Approximate values: calculated results with some random noise added.

Checked the approximate r²SCAN+rVV10 W_sep for Fm-3m Pt(111) on Pnna BiTaO4(010) (remark: this method failed a lab check: work of separation) and got 0.99 J m-2.
Property: n-SBH change; system: substitutional B on Ge site 6 (1 Ti, 1 Ge and 2 Si neighbors) in plane 1 of the amorphous Ti0.50(Si,Ge)0.50/Si0.5Ge0.5 contact (wide sample 6); approximate HSE06 + SOC value: about 0.16 eV.
The approximate HSE06 prediction for the binding energy of the complex (positive if bound) for neutral pair from neutral constituents of a F–S defect pair (F_i–S_O) in m-HfO2 (remark: S_O–F_i can rearrange into a lower defect; the host may rearrange around F_i(0); F_i can rearrange into a lower defect) is 1.37 eV.
The table lists the approximate PBE0 (+/0) charge transition level above the VBM for a Sn–P defect pair (SnSi–PSi) in alpha-quartz SiO2 (P3221, trigonal) as about 5.04 eV.
Method: approximate r2SCAN; property: ΔE_m for 3D migration; structure: Al-vacancy-assisted migration of Al-site Ga in aluminum arsenide AlAs (triply negative); value: about 2.1 eV.
The predicted (0/2-) charge transition level above the VBM for a vacancy of Hf next to a vacancy of O in monoclinic HfO2 (P21/c) (remark: the host may rearrange around v_Hf–v_O(0)), using approximate HSE06, is about 2.1 eV.
Here the conduction band offset ΔE_c (positive if lower in SrTe) for cubic MgSe (100)/cubic SrTe (100) is given by approximate r²SCAN+rVV10 with HSE06 band edges as about -0.02 eV.
Based on approximate r²SCAN (VASP, relaxed), the E_seg relative to the bulk for Se substituting for Si in plane 4 (site 1, 4 Si neighbors) at the a-Co0.50Si0.50/Si interface, sample 2 is estimated at about -0.93 eV.
The table lists the approximate PBE0 binding energy of the complex (positive if bound) for (Hf_Ge–Hf_Ge)[0] from Hf_Ge[0] + Hf_Ge[0] for a Hf–Hf defect pair (HfGe–HfGe) in alpha-quartz GeO2 as -0.44 eV.
System: a W–C defect pair (WHf–CO) in hafnium zirconium oxide HfZrO4 (Pc, monoclinic, ordered alloy); functional: approximate HSE06; metastable (3+/2+) charge transition level above the VBM: about 2.46 eV.
Within the approximate r2SCAN approximation, the (0/-) charge transition level above the VBM for a S–N defect pair (SC–NC) in 4H-SiC (P63mc, hexagonal) (remark: at or just beyond a band edge in HSE06) takes the value about 2.79 eV.
